A fitted model's guesses for materials that may not exist.

With ML-DFT-r2SCAN, we obtain for tetragonal Cd2CuAsS4 in I-4, no. 82 (at a temperature of 300 K) a lattice thermal conductivity along the c axis of 1.61 W m⁻¹ K⁻¹.